{"formula": "Mg₃CdTe₄", "sg": "P4̄3m", "case": "tin on the cadmium site (SnCd)", "xc": "ML-r²SCAN+rVV10 with HSE06 band edges", "remark": "further charges may be stable", "transition level above valence band (+1/0) [eV]": 1.3}
{"formula": "ScAsO4", "sg": "I41/amd", "case": "Se on As's site", "xc": "ML-DD-RSH-CAM", "remark": "further charges may be stable", "transition level above valence band (+1/0) [eV]": 5.2}
{"formula": "Ga2(ThN2)3", "sg": "R-3c", "case": "Si on N's site", "xc": "ML-r²SCAN with HSE06 band edges", "remark": "further charges may be stable", "transition level above valence band (+1/0) [eV]": 1.6}
{"formula": "ZnSi2Ag4HgSe8", "sg": "P-1", "case": "Hg on Ag's site", "xc": "ML-r²SCAN with HSE06 band edges", "remark": "further charges may be stable", "transition level above valence band (+1/0) [eV]": 1.5}
{"formula": "AlIn₂GaP₄", "sg": "P3m1", "case": "phosphorus monovacancy (VP)", "xc": "ML-DD-RSH-CAM", "remark": "further charges may be stable", "transition level above valence band (+1/0) [eV]": 1.1}
{"formula": "Cs2KAlSb2", "sg": "Ibam", "case": "Sn on Sb's site", "xc": "ML-r²SCAN+rVV10 with HSE06 band edges", "remark": "further charges may be stable", "transition level above valence band (+1/0) [eV]": 0.1}
{"formula": "scheelite lanthanum niobate", "case": "fluorine on the oxygen site (FO)", "xc": "ML-HSE06 hybrid DFT", "remark": "further charges may be stable", "transition level above valence band (+1/0) [eV]": 4.4}
{"formula": "RbAlP₂O₇", "sg": "P1̄", "case": "phosphorus monovacancy (VP)", "xc": "ML-r²SCAN with HSE06 band edges", "remark": "further charges may be stable", "transition level above valence band (+1/0) [eV]": 2.3}
{"formula": "lanthanum oxyfluoride", "sg": "R3̄m", "case": "tin on the lanthanum site (SnLa)", "xc": "ML-HSE06 hybrid DFT", "remark": "further charges may be stable", "transition level above valence band (+1/0) [eV]": 3.3}
{"formula": "In₃AsP₂", "sg": "Cc", "case": "selenium on the phosphorus site (SeP)", "xc": "ML-DD-RSH-CAM", "remark": "further charges may be stable", "transition level above valence band (+1/0) [eV]": 1.1}
{"formula": "Ge2N2O", "sg": "Cmc21", "case": "In on Ge's site", "xc": "ML-PBE0", "remark": "further charges may be stable", "transition level above valence band (+1/0) [eV]": 0.6}
{"formula": "titanium dioxide", "sg": "Pbcn", "case": "nitrogen on the oxygen site (NO)", "xc": "ML-r²SCAN with HSE06 band edges", "remark": "further charges may be stable", "transition level above valence band (+1/0) [eV]": 1.6}